crystal & functional & remark & estimated Eg (Tauc) [eV] \\
\hline
melt-quenched amorphous Sn–Sb–Te (36 at.% Sn, 12 at.% Sb and 52 at.% Te) & ML-r²SCAN with HSE06's shift & a learned potential made the glass; this method failed a lab check & 0.48 \\
melt-quenched amorphous Ge–S (59 at.% Ge and 41 at.% S) & ML-r²SCAN with HSE06's shift & a learned potential made the glass; this method failed a lab check & 0.61 \\